Approximate values from a learned model for real and hypothetical materials (not first-principles results):

Ga(010)/MoSSe monolayer (Se side down) by ML-r²SCAN+rVV10 -> unrelaxed work of separation 0.4 J/m²
Si-Ca-Zr-P-O glass (cation ratio Si:Ca:Zr:P = 58:31:7:4) by ML-r²SCAN+rVV10 (remark: a learned potential made the glass) -> density 2.8 g/cm³
BaPd5Cu2 [Immm], (103) surface by ML-RPBE -> adsorption energy of N by RPBE 0.7 eV
Ti [P63/mmc], dilute Al solute by ML-DFT-r2SCAN -> heat of solution from its element -1.0 eV